Estimated by a model fitted to DFT

Q: What does ML-r²SCAN+rVV10 give for orthorhombic YSi (010)/hcp Er (0001)?
A: The work of separation per unit area is 2 J m-2.